Task: estimate the ML-r²SCAN result for a (110)-oriented orthorhombic WZr3N6 surface [Cmc2_1].
Answer: ionisation energy 5.49 eV

Q: What does ML-r²SCAN give for a (01-1)-oriented triclinic TiSrTeO5 surface [P-1]?
A: The ionisation energy is 6.16 eV.

Q: What does ML-r²SCAN give for a (10-1)-oriented monoclinic TiAcO3Cl surface [C2/m]?
A: The ionisation energy is 6.66 eV.

Task: estimate the ML-r²SCAN result for a (1-11)-oriented triclinic Mg3Li6SO15 surface [P1].
Answer: ionisation energy 5.23 eV

Task: estimate the ML-r²SCAN result for a (100)-oriented orthorhombic Ti2SrBaO6 surface [Amm2].
Answer: ionisation energy 4.63 eV

Q: What does ML-r²SCAN give for a (010)-oriented orthorhombic ZrGeTe4 surface [Cmc2_1]?
A: The ionisation energy is 4.78 eV.

Q: What does ML-r2SCAN+rVV10 give for a (130)-oriented orthorhombic MgDyCsSe3 surface [Cmcm] (remark: 4f levels left out)?
A: The ionisation energy is 4.94 eV.

Q: What does ML-r²SCAN give for a (111)-oriented cubic LuY3O6 surface [Ia-3]?
A: The ionisation energy is 5.63 eV.